ML-r²SCAN+rVV10 gives a dilute P impurity in Sb (R-3m, no. 166) a heat of solution with respect to the pure elemental solute of 0.44 eV.
ML-r2SCAN meta-GGA predicts that a dilute Sb impurity in Sc (P63/mmc, no. 194) has a heat of solution with respect to the pure elemental solute of -2.09 eV.
ML-r2SCAN meta-GGA gives a dilute Sb solute in Ru (P63/mmc) a heat of solution with respect to the pure elemental solute of 1.01 eV.
ML-r2SCAN meta-GGA gives a dilute Ni impurity in In (I4/mmm, no. 139) a heat of solution with respect to the pure elemental solute of 0.95 eV.
ML-r2SCAN meta-GGA gives a dilute Fe impurity in bcc Ta a heat of solution with respect to the pure elemental solute of 0.37 eV.
ML-r2SCAN meta-GGA gives a dilute Mn solute in Ni (Fm-3m) a heat of solution with respect to the pure elemental solute of -0.43 eV.
ML-r2SCAN meta-GGA gives a dilute Cu impurity in body-centered cubic Al a heat of solution with respect to the pure elemental solute of -0.09 eV.
ML-r2SCAN meta-GGA predicts that a dilute Pd impurity in Zr (P63/mmc, no. 194) has a heat of solution with respect to the pure elemental solute of -0.47 eV.
ML-r²SCAN+rVV10 predicts that a dilute Mn impurity in Bi (R-3m, no. 166) has a heat of solution with respect to the pure elemental solute of 1.04 eV.
ML-r2SCAN meta-GGA gives a dilute As impurity in Cu a heat of solution with respect to the pure elemental solute of 0.36 eV.
ML-r2SCAN meta-GGA predicts that a dilute Cr solute in Pd (P63/mmc) has a heat of solution with respect to the pure elemental solute of -0.61 eV.
ML-r2SCAN meta-GGA gives a dilute Au solute in Rh (Fm-3m) a heat of solution with respect to the pure elemental solute of 0.79 eV.